At the ML-DFT (r2SCAN) level, a Mo₃Ti gate on ZrO₂, interfacial oxygen 7 nm⁻² (remark: a learned potential made the glass) shows a unrelaxed work of separation of 3.20 J/m².